Approximate values from a learned model for materials that may not exist (not calculations).

With ML-r2SCAN+rVV10, we obtain for trigonal Li2Sr3Zn2P4 (No. 164) an electron effective mass m* of 0.5 m0.

Calculations on orthorhombic Ba8Se7S (No. 60) with ML-r2SCAN and r2SCAN+rVV10 yield a static dielectric constant of 12.

With ML-r2SCAN+rVV10, we obtain for amorphous Si40Al30Hf23Zr7 oxide (remark: a learned potential made the glass) a formation energy of -3.2 eV per atom.

With ML-r2SCAN meta-GGA, we obtain for the (101) surface of KAgF2 (P4/mmm) a surface energy per unit area of 0.3 J/m².

Calculations on Ir (001)/paratellurite-type TeO2 (101) with ML-r2SCAN+rVV10 with HSE06 band edges yield an n-type barrier height of 2.1 eV.

With ML-r2SCAN meta-GGA, we obtain for tetragonal IrIn (100) (No. 82) a work function of 4.5 eV.

Calculations on amorphous SiO2/HfO2 with an oxide layer of B, at 3.6×10¹⁴ cations/cm² with ML-r2SCAN meta-GGA (remark: a learned potential made the glass; this method failed a lab check; the HfO2 is largely crystalline) yield a Vth change of -0.14 V.

Calculations on InP (001) contacted by BaSi6 with ML-r2SCAN with HSE06 band edges (remark: this method failed a lab check) yield an n-type barrier height of 0.2 eV.

With ML-r2SCAN with HSE06 band edges, we obtain for Ir on In's site in InNbO4 (P2/c) (remark: further charges may be stable) a trap level E_t − E_v (0/-1) of 3.9 eV.

With ML-HSE06 hybrid DFT, we obtain for rhombohedral SnAs2Se6 (No. 146) an estimated bandgap of 1.2 eV.

With ML-r2SCAN with HSE06's shift, we obtain for amorphous Te-As-S (33 at.% As and 22 at.% S, balance Te) (remark: a learned potential made the glass; this method failed a lab check) an estimated Tauc band gap of 0.8 eV.

With an ML model of a dielectric-dependent hybrid + SOC, we obtain for PbHfO3/BiInO3 on CaZr0.75Ti0.25O3(001) (remark: this method failed a lab check) a conduction band offset (BiInO3 relative to PbHfO3) of 0.5 eV.

With ML-r2SCAN+rVV10, we obtain for amorphous La-Ti-Al-O (cation ratio La:Ti:Al = 54:26:20) (remark: a learned potential made the glass) a tensile modulus of 93 GPa.

With ML-r2SCAN meta-GGA, we obtain for cubic ZrAl (111) (No. 221) a work function of 4.0 eV.

Calculations on Ba4FeTaO8 (Cmmm) with ML-r2SCANh yield an electronic part of the relative permittivity (ε_el) of 4.3.

With ML-r2SCAN on a learned potential's paths, we obtain for gadolinium vacancy diffusion in orthorhombic Gd3PaO7 (No. 20) (ion charge: 3, path: the easiest) a barrier height for migration of 2.5 eV.

With ML-r2SCAN+rVV10, we obtain for triclinic Ta2AlVW2O12 (No. 1) an isotopically pure average lattice thermal conductivity at 300 K (r2SCAN, BTE) of 10 W m⁻¹ K⁻¹.

Calculations on GaN (0001) contacted by PtSi with ML-r2SCAN with HSE06 band edges (remark: this method failed a lab check) yield an n-type barrier height of 1.1 eV.

Calculations on rhombohedral Ir4GeCd7 (02-21) (No. 146) with ML-r2SCAN meta-GGA yield a surface energy per unit area of 1.1 J/m².

Calculations on AlN (0001) contacted by ZrGe2 with ML-r2SCAN meta-GGA yield a γ_int of 1.8 J/m².

With ML-r2SCAN meta-GGA, we obtain for orthorhombic ZnGa6Ag (No. 38) a formation energy of 0.1 eV per atom.

With ML-HSE06 hybrid DFT, we obtain for the (11-20) facet of trigonal Sc2S3 (scandium sesquisulfide) (No. 151) (from the bulk band edges) a VBM depth below vacuum of 6.4 eV.

Calculations on orthorhombic BeAl2Te4 (No. 38) with ML-r2SCAN+rVV10 yield a hole effective mass of 0.6 m0.

With ML-r2SCAN meta-GGA, we obtain for W-Ir-P glass (29 at.% Ir and 15 at.% P, balance W) (remark: a learned potential made the glass; the modulus is about 15% above a fully relaxed glass's) a tensile modulus of 208 GPa.

With ML-r2SCAN+rVV10 with HSE06 band edges, we obtain for the ML GaSe/NiAl (110) interface (remark: this method failed a lab check) an n-type barrier height of 1.0 eV.

Calculations on Mg on Rh's site in MgRh2O4 (Fd-3m) (in the growth that favours it most) with ML-r2SCAN with HSE06 band edges (remark: further charges may be stable) yield an E_form (E_F at midgap) of -0.3 eV.

Calculations on rhombohedral K4Tl3ScO8 (10-11) (No. 166) with ML-r2SCAN meta-GGA yield a surface energy per unit area of 0.6 J/m².

With ML-r2SCAN+rVV10, we obtain for monoclinic (NH4)2Cd(NH3)2(C2O4)Cl2 (No. 13) a formation energy of -0.8 eV per atom.

Calculations on interstitial H in Sc4V2O9 (P-4m2) with ML-DD-RSH-CAM (remark: further charges may be stable) yield a trap level E_t − E_v (+1/0) of 2.4 eV.

Calculations on hexagonal K3Si6Mo5O27 (No. 182) with ML-r2SCAN+U yield an electron effective mass m* of 8 m0.

Calculations on amorphous Ag58Ge42 oxide with ML-r2SCAN+rVV10 (remark: a learned potential made the glass) yield a formation energy of -1.2 eV per atom.

With ML-r2SCAN+rVV10 with HSE06 band edges, we obtain for Pm-3m HoTl(110) on Pc Ag2ZnSiS4(010) (remark: this method failed a lab check; 4f levels left out) an n-type barrier height of 0.8 eV.